Estimates, from a fitted model

# ML-estimated Debye temperature θ_D [K]
Ni0.85V2S3.68Se0.32: 382
Sb2 Y1 Zn2: 238
Zr5.95Cr0.85Se1.1Te1.1: 295
SrGeP: 301
V0.09Nb0.91: 266
CaFe4As12: 403
germanium monoxide (GeO): 380
Sb1.85Y0.15Cr3.5S2: 308